Surrogate-model predictions

When hexagonal Ti(0001) on body-centered cubic Nb(100) is calculated with ML-estimated r2SCAN+rVV10, the W_sep is 4.2 J/m^2. We ran ML-estimated r2SCAN+rVV10 on orthorhombic Cu2SnTe3(010) on tetragonal CuInSe2(101) (remark: this method failed a lab check: work of separation) and found that its W_sep is 0.3 J/m^2. We ran ML-estimated r2SCAN+rVV10 on orthorhombic Ba2ZnSb2(110) on rhombohedral LiCoO2(0001) and found that its W_sep is 1 J/m^2. When cubic HfRu(100) on orthorhombic AlInN2(010) [wurtzite (10-10)] is calculated with ML-estimated r2SCAN+rVV10 (remark: this method failed a lab check: work of separation), the W_sep is 3.4 J/m^2.